Estimates, from a fitted model

Columns: ML-estimated incompressibility [GPa]; ML-estimated temperature of fusion [K]; ML-estimated thermal conductivity [W/(m K)]; ML-estimated formation enthalpy [eV/atom]
Lu5Ir2O12 170 2108 4.02 -2.85
RuO3 90 1042 10.4 -0.81
BrFZn 32 818 1.93 -1.85
zinc chromium telluride (ZnCr2Te4) 57 1295 2.21 -0.47
KReP2Bi2O12 55 1148 1.31 -2.00
AlFe3Na10O17Se2 67 1105 2.47 -1.89
Ge5STe4 37 844 1.03 -0.23
SbSe 40 886 1.03 -0.23
Cu2.25S0.75Au 110 1093 8.7 -0.12
silver lithium oxide (Ag1.8Li0.2O) (space group Pn-3m) 76 1074 1.38 -0.30
praseodymium iron germanide (PrFeGe) 78 1561 3.30 -0.59
Pt3S8V2 26 1048 4.92 -0.64
La-Ni compound LaNi12 160 1604 37.1 -0.13
V-Ni compound VNi 190 1645 36.9 -0.13
I6K2Se 14 658 0.497 -0.69
Ca2NiC 65 1340 4.10 -0.25